compound; space group; system; theory; remark; result
1L PdSe2/Co(0001) interface; -; -; ML-r²SCAN+rVV10 with HSE06 band edges; this method failed a lab check; barrier height ΦBn 1.05 eV
Zr impurity in Ag at T = 650 K; -; -; ML-DFT (r2SCAN); -; free energy of solute segregation to grain boundaries -0.14 eV
PtNi; P4/mmm, tetragonal; -; ML-DFT (PBEsol); -; bulk resistivity at room temperature 4.19 uOhm cm
ordered Mg0.5Cd0.5Se; P3m1, trigonal; nitrogen substitutional on selenium, defect formation energy minimized over growth conditions; ML-r²SCAN+rVV10 with HSE06 band edges; further charges may be stable; formation energy with the Fermi level at midgap 2.24 eV
4H-SiC covered by amorphous Hf2Tb2O7; -; -; ML-r²SCAN with hybrid band edges; "a learned potential made the glass; this method failed a lab check; 4f levels left out"; conduction band offset (CBO, Hf2Tb2O7 relative to 4H-SiC) 0.43 eV
amorphous Si73Ti15La8Y4 oxynitride with 17% N; -; -; ML-DFT (r2SCAN); a learned potential made the glass; εs 8.3
K3AgSe2; R-3c, rhombohedral; -; ML-DFT (r2SCAN); without LO-TO splitting; highest optical phonon frequency at Γ 239 cm⁻¹
YSb7O19; P-6c2, hexagonal; -; ML-DFT (r2SCAN); -; static dielectric constant 10.9
VRh3; Pm-3m, cubic; Rh–V exchange defect, charge: 0; ML-DFT (r2SCAN); -; antisite pair formation energy (nearby sites) 1.66 eV
V3Ge; Pm-3m, cubic; -; ML-r²SCAN+rVV10; -; bulk modulus 188 GPa
La5AgCo4; P4_2/mcm, tetragonal; -; ML-DFT (r2SCAN); -; bulk modulus 50.3 GPa
Ag2YAlS4; I-42m, tetragonal; -; ML-DFT (r2SCAN); -; shear modulus 12.3 GPa
amorphous Hf0.6Zr0.4O2 on 4H-SiC; -; -; ML-r²SCAN with hybrid band edges; "a learned potential made the glass; this method failed a lab check"; conduction band offset (CBO, Hf0.6Zr0.4O2 relative to 4H-SiC) 0.63 eV
Zr2TcIn; Fm-3m, cubic; -; ML-DFT (r2SCAN); -; shear modulus 37.7 GPa
amorphous Si54B31Al10P5 oxide; -; -; ML-DFT (r2SCAN); a learned potential made the glass; εs 3.87
ScDyIn2O6; Pmn21; -; ML-DFT (r2SCAN); -; electronic part of the relative permittivity (εel) 4.36